MnRh2O4 (Fd-3m)
functional: ML-r2SCAN+U
F_vib including zero-point energy at 600 K: -29 meV per atom

CoAsO4 (I41md, no. 109)
functional: ML-r2SCAN+U
F_vib including zero-point energy at 600 K: 10 meV per atom

MgBa3S4 (Cmmm, no. 65)
functional: ML-r2SCAN+rVV10
F_vib including zero-point energy at 600 K: -182 meV per atom

Sr2MnO3 (Cc)
functional: ML-r2SCAN+U
F_vib including zero-point energy at 600 K: -105 meV per atom

CdKCs2F6 (Fm-3m, no. 225)
functional: ML-r²SCAN
F_vib including zero-point energy at 600 K: -190 meV per atom

Nb2MnO6 (Pbcn, no. 60)
functional: ML-r2SCAN+U
F_vib including zero-point energy at 600 K: -39 meV per atom

C4H14MnCl8O6 (P-1, no. 2)
functional: ML-r2SCAN+rVV10
F_vib including zero-point energy at 600 K: 74 meV per atom

Ag7MgSm7BaGe8 (P-62m, no. 189)
functional: ML-r²SCAN
F_vib including zero-point energy at 600 K: -208 meV per atom

Al2BaCl8 (P2/c, no. 13)
functional: ML-r2SCAN+rVV10
F_vib including zero-point energy at 600 K: -168 meV per atom

GaNi2SbO6 (R3, no. 146)
functional: ML-r²SCAN
F_vib including zero-point energy at 600 K: -29 meV per atom

VZrSi2O7 (R3, no. 146)
functional: ML-r2SCAN+U
F_vib including zero-point energy at 600 K: -4 meV per atom

RuOsSi4 (Cm)
functional: ML-r²SCAN
F_vib including zero-point energy at 600 K: -69 meV per atom